Values estimated by a neural network for real and hypothetical materials (not simulated directly):

With ML-r²SCAN, we obtain for a-SiO2/(Sm,Yb)Ox/a-HfO2 (Sm:Yb = 75:25 in the interlayer) (remark: a learned potential made the glass; this method failed a lab check; the HfO2 is largely crystalline) a threshold shift of -0.443 V.
Calculations on a-SiO2/(Mg,Nd)Ox/a-HfO2 (Mg:Nd = 75:25 in the interlayer) with ML-r²SCAN (remark: a learned potential made the glass; this method failed a lab check; the HfO2 is largely crystalline) yield a threshold shift of -0.422 V.
Calculations on a-SiO2/(Na,Ge)Ox/a-HfO2 (Na:Ge = 75:25 in the interlayer) with ML-r²SCAN (remark: a learned potential made the glass; this method failed a lab check; the HfO2 is largely crystalline) yield a threshold shift of -1.225 V.
With ML-r²SCAN, we obtain for amorphous SiO2/HfO2 with an oxide layer of 50% Lu and 50% Mg (remark: a learned potential made the glass; this method failed a lab check; the HfO2 is largely crystalline) a threshold shift of -0.292 V.
Calculations on amorphous SiO2/HfO2 with an oxide layer of 50% Ag and 50% Ge with ML-r²SCAN (remark: a learned potential made the glass; this method failed a lab check; the HfO2 is largely crystalline) yield a threshold shift of -0.710 V.
Calculations on a-SiO2/(Th,Ca)Ox/a-HfO2 (Th:Ca = 75:25 in the interlayer) with ML-r²SCAN (remark: a learned potential made the glass; this method failed a lab check; the HfO2 is largely crystalline) yield a threshold shift of -0.536 V.
Calculations on a-SiO2/(Ba,Rb)Ox/a-HfO2 (Ba:Rb = 75:25 in the interlayer) with ML-r²SCAN (remark: a learned potential made the glass; this method failed a lab check; the HfO2 is largely crystalline) yield a threshold shift of -1.555 V.
With ML-r²SCAN, we obtain for a-SiO2/(Ra,Ba)Ox/a-HfO2 (Ra:Ba = 75:25 in the interlayer) (remark: a learned potential made the glass; this method failed a lab check; the HfO2 is largely crystalline) a threshold shift of -1.224 V.
Calculations on a-SiO2/(Ga,Mo)Ox/a-HfO2 (Ga:Mo = 75:25 in the interlayer) with ML-r²SCAN (remark: a learned potential made the glass; this method failed a lab check; the HfO2 is largely crystalline) yield a threshold shift of 0.092 V.
With ML-r²SCAN, we obtain for amorphous SiO2/HfO2 with a dipole layer of Yb oxide (remark: a learned potential made the glass; this method failed a lab check; the HfO2 is largely crystalline) a threshold shift of -0.253 V.
Calculations on a-SiO2/(Nb,Gd)Ox/a-HfO2 (Nb:Gd = 75:25 in the interlayer) with ML-r²SCAN (remark: a learned potential made the glass; this method failed a lab check; the HfO2 is largely crystalline) yield a threshold shift of -0.186 V.
With ML-r²SCAN, we obtain for the a-SiO2/a-HfO2 heterostructure with a ternary oxide interlayer of 50 cation% Gd and 50 cation% Zr at a cation sheet density of 3.6×10¹⁴ cm⁻² (remark: a learned potential made the glass; this method failed a lab check; the HfO2 is largely crystalline) a threshold shift of -0.257 V.
Calculations on amorphous SiO2/HfO2 with an oxide layer of 50% Tb and 50% Zr with ML-r²SCAN (remark: a learned potential made the glass; this method failed a lab check; the HfO2 is largely crystalline) yield a threshold shift of -0.247 V.
Calculations on a-SiO2/(Ti,Ag)Ox/a-HfO2 (Ti:Ag = 75:25 in the interlayer) with ML-r²SCAN (remark: a learned potential made the glass; this method failed a lab check; the HfO2 is largely crystalline) yield a threshold shift of -0.377 V.
Calculations on a-SiO2/(Ra,Hg)Ox/a-HfO2 (Ra:Hg = 75:25 in the interlayer) with ML-r²SCAN (remark: a learned potential made the glass; this method failed a lab check; the HfO2 is largely crystalline) yield a threshold shift of -1.259 V.
With ML-r²SCAN, we obtain for a-SiO2/(Po,U)Ox/a-HfO2 (Po:U = 50:50 in the interlayer) (remark: a learned potential made the glass; this method failed a lab check; the HfO2 is largely crystalline) a threshold shift of -0.685 V.
Calculations on amorphous SiO2/HfO2 with an oxide layer of 50% Dy and 50% Ra with ML-r²SCAN (remark: a learned potential made the glass; this method failed a lab check; the HfO2 is largely crystalline) yield a threshold shift of -0.767 V.
With ML-r²SCAN, we obtain for a-SiO2/(B,Th)Ox/a-HfO2 (B:Th = 50:50 in the interlayer) (remark: a learned potential made the glass; this method failed a lab check; the HfO2 is largely crystalline) a threshold shift of -0.330 V.
With ML-r²SCAN, we obtain for a-SiO2/(C,Sn)Ox/a-HfO2 (C:Sn = 75:25 in the interlayer) (remark: a learned potential made the glass; this method failed a lab check; the HfO2 is largely crystalline) a threshold shift of -0.418 V.
With ML-r²SCAN, we obtain for a-SiO2/(Sn,La)Ox/a-HfO2 (Sn:La = 75:25 in the interlayer) (remark: a learned potential made the glass; this method failed a lab check; the HfO2 is largely crystalline) a threshold shift of -0.196 V.
Calculations on amorphous SiO2/HfO2 with an oxide layer of 50% Ce and 50% Tb with ML-r²SCAN (remark: a learned potential made the glass; this method failed a lab check; the HfO2 is largely crystalline) yield a threshold shift of -0.455 V.
With ML-r²SCAN, we obtain for a-SiO2/(Th,Nb)Ox/a-HfO2 (Th:Nb = 75:25 in the interlayer) (remark: a learned potential made the glass; this method failed a lab check; the HfO2 is largely crystalline) a threshold shift of -0.289 V.
Calculations on a-SiO2/(Nb,In)Ox/a-HfO2 (Nb:In = 75:25 in the interlayer) with ML-r²SCAN (remark: a learned potential made the glass; this method failed a lab check; the HfO2 is largely crystalline) yield a threshold shift of -0.177 V.
With ML-r²SCAN, we obtain for amorphous SiO2/HfO2 with an oxide layer of 75% W and 25% Lu (remark: a learned potential made the glass; this method failed a lab check; the HfO2 is largely crystalline) a threshold shift of -0.123 V.
Calculations on a-SiO2/(Cs,Eu)Ox/a-HfO2 (Cs:Eu = 75:25 in the interlayer) with ML-r²SCAN (remark: a learned potential made the glass; this method failed a lab check; the HfO2 is largely crystalline) yield a threshold shift of -1.865 V.
Calculations on a-SiO2/(Gd,V)Ox/a-HfO2 (Gd:V = 75:25 in the interlayer) with ML-r²SCAN (remark: a learned potential made the glass; this method failed a lab check; the HfO2 is largely crystalline) yield a threshold shift of -0.342 V.
With ML-r²SCAN, we obtain for amorphous SiO2/HfO2 with an oxide layer of 75% Ca and 25% C (remark: a learned potential made the glass; this method failed a lab check; the HfO2 is largely crystalline) a threshold shift of -0.805 V.
Calculations on a-SiO2/(Th,Te)Ox/a-HfO2 (Th:Te = 75:25 in the interlayer) with ML-r²SCAN (remark: a learned potential made the glass; this method failed a lab check; the HfO2 is largely crystalline) yield a threshold shift of -0.497 V.
With ML-r²SCAN, we obtain for amorphous SiO2/HfO2 with an oxide layer of 50% Eu and 50% P (remark: a learned potential made the glass; this method failed a lab check; the HfO2 is largely crystalline) a threshold shift of -0.412 V.
Calculations on a-SiO2/(Ba,Li)Ox/a-HfO2 (Ba:Li = 50:50 in the interlayer) with ML-r²SCAN (remark: a learned potential made the glass; this method failed a lab check; the HfO2 is largely crystalline) yield a threshold shift of -1.199 V.
Calculations on a-SiO2/(Ce,Te)Ox/a-HfO2 (Ce:Te = 75:25 in the interlayer) with ML-r²SCAN (remark: a learned potential made the glass; this method failed a lab check; the HfO2 is largely crystalline) yield a threshold shift of -0.560 V.
Calculations on a-SiO2/(Te,Eu)Ox/a-HfO2 (Te:Eu = 75:25 in the interlayer) with ML-r²SCAN (remark: a learned potential made the glass; this method failed a lab check; the HfO2 is largely crystalline) yield a threshold shift of -0.751 V.